Surrogate-model predictions

Within ML-predicted r²SCAN+rVV10, hexagonal Co(10-11) grown on Mo(110) is found to have a work of separation W_sep of 5.13 J/m^2.

TiN(100) grown on TlInSe2(211) was studied in ML-predicted r²SCAN+rVV10 (remark: this method failed a lab check: work of separation), where its work of separation W_sep equals 0.69 J/m^2.

Y2BiO2(001) grown on YZn(100) was studied in ML-predicted r²SCAN+rVV10, where its work of separation W_sep equals 2.64 J/m^2.

Within ML-predicted r²SCAN+rVV10, Zr2InN(0001) grown on SrMg2Sb2(0001) (remark: this method failed a lab check: work of separation) is found to have a work of separation W_sep of 1.68 J/m^2.

Ni(111) grown on hexagonal CdS(0001)A was studied in ML-predicted r²SCAN+rVV10 (remark: this method failed a lab check: work of separation), where its work of separation W_sep equals 1.95 J/m^2.

Within ML-predicted r²SCAN+rVV10, Ti2O3(01-12) grown on MoP(0001) is found to have a work of separation W_sep of 3.23 J/m^2.

Within ML-predicted r²SCAN+rVV10, TaAs(103) grown on Ti(0001) is found to have a work of separation W_sep of 3.95 J/m^2.

MoSi2(101) grown on V3Si(110) was studied in ML-predicted r²SCAN+rVV10, where its work of separation W_sep equals 4.81 J/m^2.

Within ML-predicted r²SCAN+rVV10, Ba2ZrO4(001) grown on SrS(100) is found to have a work of separation W_sep of 1.21 J/m^2.

MoP2(021) grown on Ca2PI(10-14) was studied in ML-predicted r²SCAN+rVV10 (remark: this method failed a lab check: work of separation), where its work of separation W_sep equals 0.79 J/m^2.

Within ML-predicted r²SCAN+rVV10, I4/mcm Zr2Si(001) on Pm-3m ThTe(111) is found to have a work of separation W_sep of 2.32 J/m^2.

Cmcm Hf3AlN(010) on Pm-3m HoRh(100) was studied in ML-predicted r²SCAN+rVV10, where its work of separation W_sep equals 4.84 J/m^2.

Within ML-predicted r²SCAN+rVV10, Cu3Au(111) grown on body-centered cubic W(111) is found to have a work of separation W_sep of 3.78 J/m^2.

C2/m TiO(20-1) on I213 Hg3S2Cl2(100) was studied in ML-predicted r²SCAN+rVV10 (remark: this method failed a lab check: work of separation), where its work of separation W_sep equals 2.06 J/m^2.

Within ML-predicted r²SCAN+rVV10, AgAlTe2(101) grown on TmNiSb(110) is found to have a work of separation W_sep of 1.26 J/m^2.

Within ML-predicted r²SCAN+rVV10, NbIr(101) grown on PbSb2O6(10-11) (remark: this method failed a lab check: work of separation) is found to have a work of separation W_sep of 2.83 J/m^2.

Within ML-predicted r²SCAN+rVV10, a CuZn(110)/Bi2O3(−101) stack (remark: this method failed a lab check: a work of adhesion's change between two substrates) is found to have a work of separation W_sep of 0.82 J/m^2.

Within ML-predicted r²SCAN+rVV10, Pd7Se4(110) grown on Zr2Se(010) is found to have a work of separation W_sep of 3.15 J/m^2.

ZrS(001) grown on AlN(11-20) was studied in ML-predicted r²SCAN+rVV10 (remark: this method failed a lab check: work of separation), where its work of separation W_sep equals 0.59 J/m^2.

Within ML-predicted r²SCAN+rVV10, Mo3Ge(100) grown on Pr2O2S(0001) (remark: this method failed a lab check: work of separation) is found to have a work of separation W_sep of 1.53 J/m^2.

body-centered cubic W(100) grown on MoB2(10-14) was studied in ML-predicted r²SCAN+rVV10, where its work of separation W_sep equals 5 J/m^2.

Pm-3m PrHg(111) on Im-3m Ta(100) was studied in ML-predicted r²SCAN+rVV10, where its work of separation W_sep equals 2.56 J/m^2.

Within ML-predicted r²SCAN+rVV10, a La(111)/Ni2B(101) stack (remark: this method has passed no lab check, and failed one on pairs that react) is found to have a work of separation W_sep of 3.65 J/m^2.

Ti2C(111) grown on InSe(0001) [P-6m2] was studied in ML-predicted r²SCAN+rVV10 (remark: this method failed a lab check: work of separation), where its work of separation W_sep equals 2.68 J/m^2.